the Ti3Au/AlGaN2(10-10) metal-semiconductor junction was studied in ML-r2SCAN with HSE06 band edges (remark: this method failed a lab check), where its n-SBH equals 1.44 eV.
Within ML-DFT-r2SCAN, triclinic IrSY2 [P1, triclinic] is found to have a predicted band gap Eg of 0.00 eV.
A P-for-S substitution (P_S) in hexagonal Na6S5Se [P-62m, hexagonal] (defect formation energy minimized over growth conditions) was studied in ML-r2SCAN+rVV10 with HSE06 band edges (remark: further charges may be stable), where its energy of defect formation with the Fermi level at the gap centre equals 3.25 eV.
Within ML-r2SCAN+rVV10, amorphous Ta61Si27Hf12 oxide (remark: a learned potential made the glass) is found to have a Young's modulus E of 84 GPa.
A dilute W solute in cubic calcium (Ca) [Fm-3m, cubic] was studied in ML-DFT-r2SCAN, where its dissolution energy from the elemental solute equals 2.37 eV.
cubic InSb(110) on tetragonal AgAlS2(103) was studied in ML-r2SCAN+rVV10 with HSE06 band edges, where its barrier height for holes going from the film to the substrate equals 1.60 eV.
amorphous Sn0.52Pb0.35W0.13Ox was studied in ML-r2SCAN with HSE06's shift (remark: a learned potential made the glass; this method failed a lab check), where its predicted Tauc-plot optical bandgap equals 3.23 eV.
Within ML-DFT-HSE06, Sb2Si2O7 [P-1] is found to have a predicted band gap Eg of 4.94 eV.
A Lu self-interstitial (Lu_i) in hexagonal lutetium(III) bromide (LuBr3) [P63/m, hexagonal] (defect formation energy minimized over growth conditions) was studied in ML-r2SCAN with HSE06 band edges (remark: further charges may be stable), where its energy of defect formation with the Fermi level at the gap centre equals -1.03 eV.
amorphous Si-Al-Y-O-N (cation ratio Si:Al:Y = 43:31:26, N/(N+O) = 0.3) was studied in ML-r2SCAN+rVV10 (remark: a learned potential made the glass), where its ρ equals 3.59 g/cm³.
monolayer SnS on Mg(0001) was studied in ML-r2SCAN+rVV10, where its unrelaxed work of adhesion equals 0.54 J/m².
Within ML-r2SCAN+D3, amorphous As–Sb–Se (34 at.% As, 34 at.% Sb and 32 at.% Se) (remark: a learned potential made the glass) is found to have a predicted band gap (tail states excluded) of 1.20 eV.
Within ML-r2SCAN+rVV10 with HSE06 band edges, Pm-3m NiAl(110) on P4/nmm PbClF(001) (remark: this method failed a lab check) is found to have an n-SBH of 0.95 eV.
Within ML-GW (G0W0 from r2SCAN), monoclinic Ba12Mn10O27Pb [C2, monoclinic] is found to have a predicted band gap Eg of 2.54 eV.
Within ML-DFT-r2SCAN, the (113) surface of tetragonal FeNi3PdRu3Ti4 [P4/nmm, tetragonal] is found to have a surface energy γ of 2.53 J/m².
amorphous In77Si23 oxide was studied in ML-r2SCAN+rVV10 (remark: a learned potential made the glass), where its energy of formation ΔEf equals -2.08 eV atom⁻¹.